Approximate values from a learned model for real and hypothetical materials:

formula, space group, theory, result
monoclinic Ba3FeMoO7, C2/m, ML-DFT-HSE06, electronic dielectric constant 4.8
SrCaPrSbO6, P-1, ML-DFT-r2SCAN, electronic dielectric constant 3.8
orthorhombic CsKErBiTe4, Cmcm, ML-DFT-r2SCAN, ε∞ (r2SCAN) 8
monoclinic KNbS6, Cc, ML-r2SCANh, electronic dielectric constant 4.9
monoclinic CsSb3O8, Cm, ML-DFT-HSE06, electronic dielectric constant 3.3
orthorhombic Sr(SH)2, Cmc21, ML-r2SCAN and r2SCAN+rVV10, electronic dielectric constant 3.5
cubic Ca2TiGeO6, Fm-3m, ML-DFT-HSE06, electronic dielectric constant 4.3
orthorhombic CaCu2O4, Pmna, ML-r2SCAN+U and HSE06, electronic dielectric constant 5.3
monoclinic MnV2Se2S2, C2/m, ML-DFT-r2SCAN, electronic dielectric constant 13
Cs2Sb4Te2O11, I4/mmm, ML-r2SCAN and r2SCAN+rVV10, electronic dielectric constant 4.4
RbCu2AgAsPO8, Pna21, ML-DFT-HSE06, electronic dielectric constant 3.1
Ca2ScNbO6, R3, ML-DFT-r2SCAN, electronic dielectric constant 4.3
monoclinic Sr2YSbO6, C2/m, ML-DFT-r2SCAN, electronic dielectric constant 3.7
monoclinic V3Ga10Sb2I5O35, Pc, ML-DFT-r2SCAN, electronic dielectric constant 4.4
TlMgB5O10, Fdd2, ML-DFT-HSE06, electronic dielectric constant 3.0
orthorhombic Y3GaO6, Cmc21, ML-PBE0, electronic dielectric constant 3.6